Estimated by a model fitted to DFT

At the ML-r2SCAN+rVV10 level, SrSe(100) on top of Cs2HgO2(110) shows a work of separation per unit area of 0.52 J/m2.

According to ML-r2SCAN+rVV10, CaTi2O4(001) on top of FeNi3(111) has a work of separation per unit area of 2.56 J/m2.

According to ML-r2SCAN+rVV10, V2GaC(10-10) on top of Cr(110) has a work of separation per unit area of 3.26 J/m2.

According to ML-r2SCAN+rVV10, BeSe(100) on top of SiC(110) (F-43m) has a work of separation per unit area of 1.25 J/m2.

At the ML-r2SCAN+rVV10 level, PtGe(011) on top of HfB2(10-11) shows a work of separation per unit area of 2.63 J/m2.

At the ML-r2SCAN+rVV10 level, CuPd(110) on BaF2(110) (fluorite structure) (remark: this method failed a lab check: a work of adhesion's change between two substrates) shows an interface separation energy of 0.49 J/m2.

According to ML-r2SCAN+rVV10, TiN(100) on top of CoAl(100) has a work of separation per unit area of 3.4 J/m2.

According to ML-r2SCAN+rVV10, Cs(100) on top of LuIr2(100) has a work of separation per unit area of 1.33 J/m2.

According to ML-r2SCAN+rVV10, ErMg(110) on top of Nb6C5(11-1) has a work of separation per unit area of 3.36 J/m2.

At the ML-r2SCAN+rVV10 level, I4/mmm Mn2Au(001) on Pm-3m SmRh(111) shows a work of separation per unit area of 3.21 J/m2.

According to ML-r2SCAN+rVV10, Zr2InN(0001) on top of TmIn3(111) has a work of separation per unit area of 3.13 J/m2.

At the ML-r2SCAN+rVV10 level, BaTe2(112) on top of Sr2Nb2O7(010) shows a work of separation per unit area of 0.56 J/m2.

According to ML-r2SCAN+rVV10, Pnma Sr2Si(001) on P-3m1 La2O2Se(01-11) has a work of separation per unit area of 0.69 J/m2.

According to ML-r2SCAN+rVV10, Zr2Ni(110) on top of YMg(110) has a work of separation per unit area of 2.44 J/m2.

According to ML-r2SCAN+rVV10, BaAg2(011) on top of V6Si5(110) has a work of separation per unit area of 1.72 J/m2.

According to ML-r2SCAN+rVV10, CaHI(001) on top of TlBr(110) has a work of separation per unit area of 0.22 J/m2.

At the ML-r2SCAN+rVV10 level, Pt(111) on Zr-ended SrZrO3(010) (orthorhombic perovskite structure) (remark: this method failed a lab check: a work of adhesion's change between two substrates) shows an interface separation energy of 1.47 J/m2.

At the ML-r2SCAN+rVV10 level, Fm-3m Pd(111) on Pm-3m BaMoO3(111) shows a work of separation per unit area of 3.73 J/m2.

At the ML-r2SCAN+rVV10 level, Co2MnAl(100) on top of YGe3(010) shows a work of separation per unit area of 4.07 J/m2.

At the ML-r2SCAN+rVV10 level, TmIn3(100) on top of Fe2B(001) shows a work of separation per unit area of 3.07 J/m2.

According to ML-r2SCAN+rVV10, Pm-3m NbIr3(110) on Fd-3m La2Zr2O7(110) (remark: this method failed a lab check: work of separation) has a work of separation per unit area of 1.69 J/m2.

According to ML-r2SCAN+rVV10, Rb2O(110) on top of CuBr(110) has a work of separation per unit area of 0.55 J/m2.

According to ML-r2SCAN+rVV10, Sr(10-11) on top of MoC(10-10) has a work of separation per unit area of 2.59 J/m2.

According to ML-r2SCAN+rVV10, TlCl(110) on top of YScO3(100) has a work of separation per unit area of 0.93 J/m2.

At the ML-r2SCAN+rVV10 level, Nb3Se4(11-20) on top of CaAgAs(10-10) (remark: this method failed a lab check: work of separation) shows a work of separation per unit area of 1.05 J/m2.

According to ML-r2SCAN+rVV10, YPo(100) on top of HfO2(001) (Pbca) (remark: this method failed a lab check: work of separation) has a work of separation per unit area of 1.33 J/m2.

At the ML-r2SCAN+rVV10 level, a film of Sr(111) on Mo2B(101) (remark: this method has passed no lab check, and failed one on pairs that react) shows an interface separation energy of 2.26 J/m2.

At the ML-r2SCAN+rVV10 level, ZrSi(010) on top of Fe3Al(100) shows a work of separation per unit area of 3.59 J/m2.

According to ML-r2SCAN+rVV10, P63/mmc Mo2GaC(10-12) on Cmmm Nb5B6(010) has a work of separation per unit area of 4.21 J/m2.

According to ML-r2SCAN+rVV10, P42/mnm TaO2(101) on P63mc MgTe(10-10) (remark: this method failed a lab check: work of separation) has a work of separation per unit area of 0.64 J/m2.

At the ML-r2SCAN+rVV10 level, Pa(110) on top of GeS(100) (remark: this method failed a lab check: work of separation) shows a work of separation per unit area of 2.29 J/m2.

At the ML-r2SCAN+rVV10 level, Sr3GeO(100) on top of Y3TaO7(100) shows a work of separation per unit area of 1.69 J/m2.